These calculated values have been blurred a little, so none is exact

When vacancy-mediated Ga diffusion in BN (F-43m) (zinc-blende, on B's site, paired with a vacancy of B, charge -3) is calculated with approximate r2SCAN, the diffusion barrier (in all three dimensions) is 3.84 eV.

When the +2 state of the interstitial C atom in ZnO (wurtzite) is calculated with approximate r2SCAN, the energy barrier for diffusion (excluding formation) (within the (0 0 1) plane) is 0.83 eV.

We ran approximate r2SCAN on interstitially diffusing Ga, q = +1 in Si3N4 (β-phase) and found that its diffusion barrier (along [0 0 1]) is 0.14 eV.

We ran approximate r2SCAN on Al migration by the vacancy mechanism in SiC (P63mc) (4H, on Si's site, paired with a vacancy of Si, charge -1, unpaired electrons: 2) and found that its migration barrier (within the (0 0 1) plane) is 4.4 eV.

When interstitial K in charge state +1 in BeO (wurtzite) is calculated with approximate HSE06, the migration barrier (within the (0 0 1) plane) is 0.82 eV.

When Ta migration by the interstitial mechanism in HfO2 (Pca21) (polar orthorhombic, charge +5) is calculated with approximate HSE06, the migration enthalpy (along [0 0 1]) is 3.21 eV.

We ran approximate HSE06 on the -6 state of vacancy-mediated Sr_Ti (V_Ti partner) in TiO2 (P42/mnm) (rutile) (remark: The guest and the vacancy have formal charges of one sign, so they may repel, and be kept together only by the definition) and found that its migration barrier (in all three dimensions) is 1.55 eV.

When interstitially diffusing Si [+4] in garnet Y3Al5O12 is calculated with approximate r2SCAN, the long-range migration barrier (in all three dimensions) is 2.67 eV.

When interstitial Al atoms, q = +1 in orthorhombic YF3 is calculated with approximate HSE06, the migration barrier (along [0 1 0]) is 1.13 eV.

We ran approximate HSE06 on B atom at an interstitial site in the -1 charge state in ZnS (F-43m) (zinc-blende) and found that its diffusion barrier (in all three dimensions) is 0.6 eV.

When scandium hopping via vacancies in GaN (P63mc) (wurtzite, on Ga's site, paired with a vacancy of Ga, charge -3) is calculated with approximate r2SCAN, the activation energy for migration (within the (0 0 1) plane) is 2.52 eV.

When diffusing Fe interstitials [0] in diamond (unpaired electrons: 2) is calculated with approximate r2SCAN, the migration enthalpy (in all three dimensions) is 1.52 eV.

When Ag interstitial in the +1 charge state in litharge-type SnO is calculated with approximate r2SCAN, the migration enthalpy (within the (0 0 1) plane) is 0.03 eV.